Surrogate-model predictions

{"formula": "sapphire (Al2O3)", "case": "Mn-on-Al substitution in the first coordination shell of Fe on the Al sublattice", "xc": "ML-estimated HSE06", "energy gain upon Fe_Al(+1) + Mn_Al(+2) → Fe_Al–Mn_Al(+3) [eV]": -0.89}
{"formula": "monoclinic ZrO2", "case": "Cr_i-F_i pair", "xc": "estimated HSE06", "binding energy (positive if they attract) (Cr_i(+1) + F_i(-1) → Cr_i–F_i(0)) [eV]": 0.48}
{"formula": "beta-Ga2O3", "sg": "C2/m", "case": "first-neighbour pair formed by a single Sr atom replacing Ga and the Zr_Ga substitutional defect", "xc": "ML-estimated HSE06", "binding energy (attraction positive) for Sr_Ga(0) + Zr_Ga(+1) → Sr_Ga–Zr_Ga(+1) [eV]": 0.22}
{"formula": "CuAu-type InGaAs2", "case": "Fe_i defect and F at a site normally held by As side by side, an ordered alloy", "xc": "estimated HSE06", "fixed-charge binding energy (q = +1) [eV]": 0.59}
{"formula": "α-quartz SiO2", "case": "nearest-neighbour pair of an interstitial O atom and F on the O sublattice", "xc": "ML-predicted HSE06", "binding energy for E_F pinned at the valence band's top [eV]": -0.41}
{"formula": "anatase TiO2", "case": "nearest-neighbour pair of interstitial Cu and substitutional P on the O site", "xc": "ML-predicted HSE06", "complex binding energy with E_F at the host's own trapped hole's level [eV]": -1.81}
{"formula": "4H-SiC", "case": "phosphorus at a silicon site paired with tin at a silicon site", "xc": "ML-estimated HSE06", "charge-neutral pair binding energy [eV]": 0.03}
{"formula": "bulk hexagonal BN", "case": "Na interstitial beside an As atom occupying a B site", "xc": "ML-predicted HSE06", "reaction energy gain for As_B(0) + Na_i(-1) → As_B–Na_i(-1) [eV]": 3.27}
{"formula": "bixbyite Y2O3", "case": "Ti on the Y site beside As at an O site", "xc": "ML-HSE06", "binding energy of the +3 complex [eV]": 0.8}
{"formula": "wurtzite AlN", "case": "nearest-neighbour configuration of the In_Al substitutional defect and interstitial K", "xc": "ML-HSE06", "defect-pair binding energy for In_Al(0) + K_i(+1) → In_Al–K_i(+1) [eV]": 0.07}
{"formula": "wurtzite ZnO", "case": "nearest-neighbor pair of Mg replacing a Zn atom and Hf on the Zn site", "xc": "ML-HSE06", "fixed-charge binding energy for Hf_Zn(+2) + Mg_Zn(0) → Hf_Zn–Mg_Zn(+2) [eV]": 0.02}
{"formula": "c-BAs", "case": "Li_B-H_i complex", "xc": "estimated HSE06", "binding energy, neutral complex from neutral partners [eV]": 1.97}
{"formula": "wurtzite GaN", "case": "Si_Ga-Co_i pair", "xc": "ML-HSE06", "binding energy for all-neutral constituents [eV]": -0.5}
{"formula": "Si", "case": "complex of Sb on a lattice site and a vanadium interstitial", "xc": "ML-estimated HSE06", "pair binding energy (Fermi level in the middle of the gap, positive means attraction) [eV]": -0.2}
{"formula": "zinc-blende InP", "case": "S on P's site next to interstitial P", "xc": "estimated HSE06", "binding energy (positive if they attract) (Fermi level at mid-gap) [eV]": -0.06}
{"formula": "hexagonal La2O3", "case": "Sb replacing a La atom next to an extra, interstitial H atom", "xc": "estimated HSE06", "binding energy (positive if they attract) (Sb_La(0) + H_i(-1) → Sb_La–H_i(-1)) [eV]": 0.57}
{"formula": "InGaZnO4", "sg": "P2/m", "case": "first-neighbour pair formed by Si at a site normally held by Zn and the V_O defect, an ordered alloy", "xc": "estimated HSE06", "fixed-charge binding energy for Si_Zn(+2) + v_O(0) → Si_Zn–v_O(+2) [eV]": -0.49}
{"formula": "monoclinic HfO2", "sg": "P21/c", "case": "Si on O's site next to Ta on Hf's site", "xc": "ML-predicted HSE06", "binding energy (positive if they attract) (between neutral defects) [eV]": 2.25}
{"formula": "cubic Sc2O3", "case": "Mo on the Sc site beside C in place of one Sc atom", "xc": "ML-estimated HSE06", "binding energy (positive if they attract) (C_Sc(+1) + Mo_Sc(+3) → C_Sc–Mo_Sc(+4)) [eV]": 0.51}
{"formula": "hexagonal GeO2", "case": "Sn on Ge's site next to interstitial Cr", "xc": "estimated HSE06", "binding energy (positive if they attract) (between neutral defects) [eV]": 0.67}
{"formula": "MgO", "sg": "Fm-3m", "case": "one K atom in an interstitial position and an interstitial H atom side by side", "xc": "surrogate HSE06", "binding energy at E_F = the conduction band's bottom [eV]": 0.78}
{"formula": "rutile SnO2", "sg": "P42/mnm", "case": "interstitial H in the first coordination shell of substitutional Cd on the Sn site", "xc": "ML-estimated HSE06", "binding energy (positive if they attract) (Fermi level at the valence band's top) [eV]": 0.25}
{"formula": "α-Ge", "case": "Sb_Ge-C_i complex", "xc": "ML-predicted HSE06", "complex binding energy with E_F at the conduction band's bottom [eV]": 0.55}
{"formula": "zinc-blende GaAs", "case": "complex of Nb on the Ga site and an As vacancy", "xc": "estimated HSE06", "fixed-charge binding energy for Nb_Ga(0) + v_As(+1) → Nb_Ga–v_As(+1) [eV]": 1}
{"formula": "diamond (C)", "case": "nearest-neighbour configuration of the C monovacancy and an interstitial Ni atom", "xc": "estimated HSE06", "binding energy (positive if they attract) (between neutral defects) [eV]": 6.53}
{"formula": "β-Si3N4", "sg": "P63/m", "case": "complex of substitutional bromine on the nitrogen sublattice and a lutetium atom occupying a silicon site", "xc": "ML-HSE06", "neutral binding energy [eV]": 3.54}
{"formula": "bixbyite In2O3", "case": "nearest-neighbour configuration of the Mg_In substitutional defect and the Cu interstitial", "xc": "ML-estimated HSE06", "binding energy (positive if they attract) (Mg_In(-1) + Cu_i(+1) → Mg_In–Cu_i(0)) [eV]": 0.83}
{"formula": "zinc-blende SiGe", "case": "B_Si-Sc_Ge pair, an ordered alloy", "xc": "estimated HSE06", "charge-neutral pair binding energy [eV]": 0.28}
{"formula": "2H-WSe2", "case": "Na on W's site next to S on Se's site", "xc": "ML-predicted HSE06", "defect-pair binding energy for Na_W(-3) + S_Se(0) → Na_W–S_Se(-3) [eV]": 0.29}
{"formula": "zinc-blende GaP", "case": "1NN complex of Y at a site normally held by Ga with P occupying one Ga site", "xc": "ML-estimated HSE06", "binding energy (attraction positive) for P_Ga(0) + Y_Ga(0) → P_Ga–Y_Ga(0) [eV]": 0.35}